Machine-learning estimates, not calculations

Task: estimate the ML-estimated HSE06 result for a Ge atom occupying a Si lattice site neighboring Na at an interstitial site in 4H-SiC.
Answer: binding energy of the complex for neutral defects (isolated defects minus complex) 0.09 eV

Q: What does ML-predicted HSE06 give for an Al atom occupying a Ga lattice site neighboring a Sc atom occupying a Zn lattice site in ZnGaInO4 in P2/m (ordered alloy structure)?
A: The binding energy of the complex for EF at the VBM (isolated defects minus complex) is 0.04 eV.

Task: estimate the surrogate r²SCAN result for Mo migration by the interstitial mechanism in Al2O3 in R-3c (corundum, charge +1).
Answer: migration barrier 2.96 eV

Task: estimate the ML-HSE06 result for In on a lattice site neighboring Pd on a lattice site in Si.
Answer: binding energy of the complex for neutral defects (isolated defects minus complex) 1.21 eV

Q: What does ML-predicted r²SCAN give for Ga diffusing interstitially in TiO2 in P42/mnm (rutile, +1 charge state)?
A: The migration barrier is 0.91 eV.

Q: What does estimated HSE06 give for a Sn atom occupying a Hf lattice site neighboring Co at an interstitial site in HfO2 in Pca21?
A: The binding energy of the complex for (Sn_Hf–Co_i)^{×} from Sn_Hf^{×} + Co_i^{×} (isolated defects minus complex) is 0.33 eV.

Q: What does surrogate HSE06 give for a Ba atom occupying a Zr lattice site neighboring a C atom occupying an O lattice site in monoclinic ZrO2 in P21/c?
A: The binding energy of the complex for (Ba_Zr–C_O)^{••} from Ba_Zr′′ + C_O^{••••} (isolated defects minus complex) is 3.06 eV.

Task: estimate the surrogate HSE06 result for Be on Ga's site next to interstitial Ga in wurtzite GaN in P63mc.
Answer: binding energy of the complex for neutral defects (isolated defects minus complex) 5.09 eV

Q: What does ML-predicted r²SCAN give for Ge diffusing interstitially in ZnTe (+4 charge state)?
A: The migration barrier is 1.34 eV.

Q: What does ML-r²SCAN give for Cl diffusing interstitially in MoS2 in P63/mmc (bulk 2H, -1 charge state)?
A: The migration barrier is 0.93 eV.

Task: estimate the ML-estimated HSE06 result for a Ta atom occupying a Sn lattice site neighboring F at an interstitial site in cassiterite (SnO2) (remark: shallow levels aren't counted).
Answer: (+/0) thermodynamic transition level above the valence band edge 0.63 eV

Q: What does ML-estimated HSE06 give for La on Ga's site next to Sn on Ga's site in beta-Ga2O3 in C2/m (remark: shallow levels aren't counted)?
A: The (2+/+) thermodynamic transition level above the valence band edge is 0.32 eV.